Estimated by a model fitted to DFT

ML-estimated HSE predicts that the W-Al pair (WHf–AlHf) in hafnon (hafnium silicate) has an association energy (energy cost of separating the pair) for Fermi level at the conduction band minimum of -1.07 eV.
ML-HSE predicts that the C-B pair (CGe–BGe) in zinc-blende SiGe (alloy in an ordered configuration) has an association energy (energy cost of separating the pair) for Fermi level at the valence band maximum of -0.27 eV.
ML-HSE predicts that the Na-N pair (Na(i)–N(i)) in monoclinic hafnium oxide [#14] has an association energy (energy cost of separating the pair) for (N(i)-Na(i))[4+] formed from N(i)[3+] + Na(i)[1+] of -0.19 eV.
surrogate HSE gives the Na-Sr pair (Na(i)–Sr(Zr)) in zircon-type ZrSiO4 an association energy (energy cost of separating the pair) for neutral pair from neutral constituents of 5.72 eV.
ML-predicted HSE gives Pd on Si's site next to interstitial Na in diamond cubic Si [Fd-3m] an association energy (energy cost of separating the pair) for Fermi level at the valence band maximum of -0.17 eV.
ML-predicted HSE gives the Nb-Cd pair (NbGe–CdGe) in alpha-quartz germanium dioxide an association energy (energy cost of separating the pair) for (Cd(Ge)-Nb(Ge))[2+] formed from Cd(Ge)[1+] + Nb(Ge)[1+] of 0.11 eV.
estimated HSE gives the Ti-Ti pair (TiIn–TiIn) in ZB indium phosphide an association energy (energy cost of separating the pair) for neutral pair from neutral constituents of 0.13 eV.
ML-HSE predicts that the Be-Li pair (Be(i)–Li(Mg)) in magnesium oxide [#225] has an association energy (energy cost of separating the pair) for (Li(Mg)-Be(i))[1-] formed from Li(Mg)[1-] + Be(i)[0] of 0.34 eV.
surrogate HSE predicts that the La-F pair (LaCu–FO) in cuprite cuprous oxide has an association energy (energy cost of separating the pair) for (F(O)-La(Cu))[1-] formed from F(O)[1-] + La(Cu)[0] of 0.94 eV.
ML-predicted HSE gives the Si-C pair (SiY–CO) in C-type yttrium oxide an association energy (energy cost of separating the pair) for neutral pair from neutral constituents of 3.71 eV.
ML-estimated HSE gives C on N's site next to Hf on Si's site in Si2N2O [Cmc21] an association energy (energy cost of separating the pair) for Fermi level in the middle of the gap of -0.18 eV.
ML-estimated HSE predicts that the H-F pair (H(i)–F(N)) in c-boron nitride has an association energy (energy cost of separating the pair) for (F(N)-H(i))[3+] formed from F(N)[2+] + H(i)[1+] of -1.23 eV.
ML-predicted HSE gives the F-vacancy pair (F(i)–Vac(N)) in wurtzite gallium nitride [#186] an association energy (energy cost of separating the pair) for neutral pair from neutral constituents of 4.13 eV.
estimated HSE gives the H-Br pair (H(i)–Br(Se)) in zinc-blende ZnSe [#216] an association energy (energy cost of separating the pair) for (Br(Se)-H(i))[2+] formed from Br(Se)[1+] + H(i)[1+] of -0.31 eV.
ML-HSE predicts that the F-Cr pair (F(i)–Cr(i)) in alpha-quartz silica [#154] has an association energy (energy cost of separating the pair) for Fermi level in the middle of the gap of 1.58 eV.
surrogate HSE gives the Nb-In pair (NbGa–InGa) in zinc-blende gallium arsenide [#216] an association energy (energy cost of separating the pair) for (In(Ga)-Nb(Ga))[1+] formed from In(Ga)[0] + Nb(Ga)[1+] of 0.05 eV.